Calculated results with some random noise added

Crystal	Symmetry	Case	Theory	Energy barrier for diffusion (excluding formation) (along [0 0 1]) [eV]
Si3N4	P63/m	interstitial Ti with charge +2, β-phase, unpaired electrons: 2	approximate HSE06	0.66